crystal, space group, theory, electron effective mass m* [m_e]
Ac2IrO6, "P21/c, monoclinic", ML-r2SCAN meta-GGA, 3